CrN₆H₁₈Cl₇ in C2/m
functional: ML-r2SCAN+U+rVV10
slope of E_g versus pressure: 0 meV/GPa

PbAl₅Mg₂HfEu₂ in I4/mmm
functional: ML-DFT (r2SCAN)
σ_abs/V for a small spherical nanoparticle in water at λ = 400–700 nm: 12 μm²/μm³

Au₂Pt₅Pd₅Al₂NbSc in P3
functional: ML-DFT (r2SCAN)
minimum unscreened plasma energy over polarizations: 2.7 eV

SrCa3Mn8O16 in Pm, at 300 K
functional: ML-r2SCAN+U
percentage contribution of tunneling to thermal conductivity: 18

Au₁₂Ni₅Cu₇Zn₃Ba₃ in C2
functional: ML-DFT (r2SCAN)
lateral contraction ratio ν: 0.36

AlMg₄Tm₃Si₈ in I-4
functional: ML-DFT (r2SCAN)
imaginary dielectric function ε_2 (interband only) at 5 eV: 8.4

Ni₁₄CrW in P4/mmm
functional: ML-DFT (r2SCAN)
magnetic polarization J: 0.21 T

C2/m PaOBr₃(10-1) on a P-3m1 La₂O₂S(0001) substrate
functional: ML-r2SCAN+rVV10
interfacial dipole shift: 0.8 eV

AuPtSi₂ in Cmcm
functional: ML-DFT (r2SCAN)
cohesive energy: 4.9 eV atom⁻¹

BiAsO₃ in P2₁
functional: ML-r2SCAN shifted to the HSE06 gap
refractive index along the c axis at 589 nm: 2.2

Sn₃Pd₂Ba in P6/mmm
functional: ML-DFT (r2SCAN)
theoretical density: 8.0 g cm⁻³

SrCa₂P₂ in Cmc2₁
functional: ML-DFT (r2SCAN)
effective electron mass in the c direction: 0.7 m_0

Bi₂AlK in C2/c
functional: ML-r2SCAN+rVV10
resistivity–mean free path product along the best axis: 121 ×10⁻¹⁶ Ω m²

Mg6CuO8 in Fm-3m, at 300 K
functional: ML-r2SCAN+U
percentage contribution of tunneling to thermal conductivity: 4

SnPtS₄ in P2/c
functional: ML-r2SCAN+rVV10
predicted slope of the minimum direct gap vs. ln(V/V_0): 2.6 eV

Ga₂Pt₂Te₅ in P3m1
functional: ML-r2SCAN+rVV10
imaginary dielectric function ε_2 (interband only) at 1 eV: 21